Machine-learning estimates, not calculations

Fm3̄m LiCl(100) grown on Fm3̄m NiO(100) by surrogate r2SCAN+rVV10 -> W_sep 0.5 J/m^2
Pm-3m K3OI(100) on I4/mcm Ba3SiO5(001) by surrogate r2SCAN+rVV10 -> W_sep 1.01 J/m^2
Cmcm YGe(010) grown on Pmmn CuTe(001) by surrogate r2SCAN+rVV10 -> W_sep 1.24 J/m^2
Be(0001) coating on Si-ended W5Si3-type Mo₅Si₃(110) by surrogate r2SCAN+rVV10 (remark: this method has passed no lab check, and failed one on pairs that react) -> W_sep 2.26 J/m^2
P6₃/mmc AlTi₄N₃(0001) grown on Fm3̄m Rb₂PtCl₆(111) by surrogate r2SCAN+rVV10 (remark: this method failed a lab check: work of separation) -> W_sep 1.89 J/m^2
Pm3̄m ThRh₃(110) grown on Fd3̄m Y₂Ti₂O₇(110) by surrogate r2SCAN+rVV10 (remark: this method failed a lab check: work of separation) -> W_sep 1.54 J/m^2
Im3̄m W(110) grown on Pm3̄m NiAl(111) by surrogate r2SCAN+rVV10 -> W_sep 4.45 J/m^2
Ia3̄ AgSbF₆(110) grown on R3̄c AlF₃(101̄4) by surrogate r2SCAN+rVV10 -> W_sep 0.82 J/m^2
Pm3̄m Pd₃Sn(111) grown on Cmcm Pd₃Te₂(021) by surrogate r2SCAN+rVV10 -> W_sep 2.12 J/m^2
Pm3̄m ZrRu(110) grown on P4₂/mnm MnF₂(110) by surrogate r2SCAN+rVV10 (remark: this method failed a lab check: work of separation) -> W_sep 1.93 J/m^2
Ta(110) coating on CuAl2-type W₂B(101) by surrogate r2SCAN+rVV10 (remark: this method has passed no lab check, and failed one on pairs that react) -> W_sep 5.8 J/m^2
P4/mbm Mo₃B₂(100) grown on Im3̄m W(110) by surrogate r2SCAN+rVV10 -> W_sep 5.55 J/m^2
I4/m Nb5Se4(100) on Amm2 BaTiO3(010) by surrogate r2SCAN+rVV10 (remark: this method failed a lab check: work of separation) -> W_sep 0.54 J/m^2
Fm3̄m CdF₂(110) grown on Pnma Ca₃SiO(100) by surrogate r2SCAN+rVV10 -> W_sep 2.36 J/m^2
P6/mmm ThIr5(0001) on P63/mmc Ti2AlN(0001) by surrogate r2SCAN+rVV10 -> W_sep 6.99 J/m^2
Fm3̄m NaI(110) grown on P4₂/mnm MgSb₂O₆(001) by surrogate r2SCAN+rVV10 -> W_sep 0.6 J/m^2
Fm3̄m Pt(100) grown on C2/m Nb₆C₅(021) by surrogate r2SCAN+rVV10 -> W_sep 4.13 J/m^2
P4/mcc NbTe₄(110) grown on I4/mmm Gd₂BiO₂(101) by surrogate r2SCAN+rVV10 -> W_sep 0.72 J/m^2
Fm-3m Ni(110) on Pnma Sb2Se3(100) by surrogate r2SCAN+rVV10 (remark: this method failed a lab check: work of separation) -> W_sep 2.08 J/m^2
R3̄m BaTiF₆(011̄2) grown on Fd3̄m Mg₂GeO₄(110) by surrogate r2SCAN+rVV10 -> W_sep 1.17 J/m^2
Fd3̄m Ge(110) grown on Pnma GdScO₃(001) by surrogate r2SCAN+rVV10 -> W_sep 1.5 J/m^2
Fm3̄m NiSi₂(111) grown on Pm3̄m PaIr₃(111) by surrogate r2SCAN+rVV10 -> W_sep 3.56 J/m^2
W(110) coating on Ti-ended tetragonal perovskite-type PbTiO₃(100) by surrogate r2SCAN+rVV10 (remark: this method failed a lab check: a work of adhesion's change between two substrates) -> W_sep 2.44 J/m^2
Fm3̄m CaO(100) grown on F4̄3m AgI(110) by surrogate r2SCAN+rVV10 -> W_sep 0.33 J/m^2
Pm3̄m MgAu(110) grown on Fd3̄m HfMo₂(111) by surrogate r2SCAN+rVV10 -> W_sep 3.13 J/m^2
CuAu(101) coating on ilmenite-type MgTiO₃(101̄4) by surrogate r2SCAN+rVV10 (remark: this method failed a lab check: a work of adhesion's change between two substrates) -> W_sep 0.78 J/m^2
P6/mmm YGa2(11-20) on P63mc Ru7B3(0001) by surrogate r2SCAN+rVV10 -> W_sep 3.89 J/m^2
Pbam Ru₅Si₃(110) grown on Cmcm Pd₃S(110) by surrogate r2SCAN+rVV10 -> W_sep 3.57 J/m^2
R-3m Pt3Te4(0001) on Fd-3m YPt2(111) by surrogate r2SCAN+rVV10 -> W_sep 1.94 J/m^2
Fm-3m Al(111) on Pm-3m Ti3InN(111) by surrogate r2SCAN+rVV10 -> W_sep 2.89 J/m^2
Pm3̄m Ti₃AlC(110) grown on Pm3̄n Nb₃Ge(110) by surrogate r2SCAN+rVV10 -> W_sep 5.29 J/m^2
Fm-3m Rh(110) on Fd-3m LiGa(111) by surrogate r2SCAN+rVV10 -> W_sep 3.51 J/m^2